crystal	theory	remark	ΔEf [eV/atom]
amorphous Mo78Ba22 oxide	ML-r2SCAN+rVV10	a learned potential made the glass	-2.52
a-Se0.36W0.31Ge0.28S0.05	ML-r2SCAN+rVV10	a learned potential made the glass	-0.17